All values below are estimates from a machine-learned model of what the named method would give, not calculations or measurements. Some random noise has been added.

Modelling an interface holding 9.5 atoms of F per square nanometre between Al(111) and Li2O(111) (remark: not checked against measurements) with estimated r²SCAN, one finds that the work of separation (relaxed separated slabs minus the joined interface, per unit area, with the impurity on its preferred side) is 0.1 J m⁻².
The entry for the Be(0001)/B-ended NbB2(0001) interface with P at 0.08 monolayer coverage (remark: this method has passed no lab check, and failed one on pairs that react) records the estimated r²SCAN+rVV10 relaxed film-substrate work of separation as 1.3 J m⁻².
For the relaxed work of separation (impurity left on the energetically preferred surface) for an interface holding F impurities at 4.9e14 cm⁻² between Sc(0001) and TaN-ended Ta2N(11-21) (remark: not checked against measurements), the estimated r²SCAN value is about 2.78 J m⁻².
The estimated r²SCAN+rVV10 value of the relaxed interfacial work of separation for Nb(110) on Ta-ended Ta2B(001) with 6.0 atoms/nm² of H between them (remark: this method has passed no lab check, and failed one on pairs that react) is 4.0 J m⁻².
Within the estimated r²SCAN approximation, the relaxed work of adhesion for W5Si3(101) covered first with 1/2 ML of O and then with Cu(001) (remark: not checked against measurements) takes the value 1.1 J m⁻².
System: the interface between Ca(111) and B-ended W2B(001) containing H at a dose of 1.1e15 cm^-2 (remark: not checked against measurements); functional: estimated r²SCAN; relaxed work of adhesion: 1.1 J m⁻².
The entry for the Nb(110)/V2C(111) interface with Cl at 1/3 monolayer coverage (remark: not checked against measurements) records the estimated r²SCAN impurity-modified work of separation as 1.4 J m⁻².
The estimated r²SCAN value of the film-substrate work of separation (including relaxation, with the impurity remaining on the surface where it is more stable) for the Ag(111)-on-YB6(111) interface carrying 6.9 S atoms per square nanometre (remark: not checked against measurements) is 0.2 J m⁻².
The estimated r²SCAN prediction for the work of adhesion (energy per area to part the interface into relaxed surfaces, leaving the impurity where the energy is lower) of CuAu(101) on TiSi(210) with P at 6.2 atoms per nm² where the two meet (remark: not checked against measurements) is 1.19 J m⁻².
Based on estimated r²SCAN, the relaxed separation energy per unit area for the interface between TiN(001) and OsO2(110) containing 1.0e15 C atoms per square centimetre (remark: not checked against measurements) is estimated at about 1.0 J m⁻².
Estimated r²SCAN+rVV10 puts the relaxed work of separation (cost per unit area of detaching the film, with the impurity on the more favourable face) for the TiN(001)/WSi2(001) interface after the addition of O at an areal density of 9.7 nm^-2 (remark: this method has passed no lab check, and failed one on pairs that react) at about 2.1 J m⁻².
At the estimated r²SCAN level, the relaxed separation energy per unit area for the interface between Ru(0001) and PbO(001) containing 0.13 ML of C (remark: not checked against measurements) is 0.6 J m⁻².
Estimated r²SCAN predicts the separation energy per unit area (after relaxation, impurity kept on the side that minimizes the energy) for Al3Sc(111) on TiSi(001) with Cl at a coverage of 0.40 ML between them (remark: not checked against measurements) to be 0.5 J m⁻².
For a layer of Ir(111) on a substrate of baddeleyite-type ZrO2(001) with Si at an areal density of 9.9 nm^-2 sandwiched between them (remark: this method failed a lab check: a work of adhesion's change between two substrates), we find the estimated r²SCAN+rVV10 interfacial work of separation to be 1.9 J m⁻².
Estimated relaxed work of separation (cost per unit area of detaching the film, with the impurity on the more favourable face) for a film of TiN(001) on MoSi2(001) with Cl at 4.9 atoms per nm² at the interface (remark: this method has passed no lab check, and failed one on pairs that react) (estimated r²SCAN+rVV10): about 0.5 J m⁻².
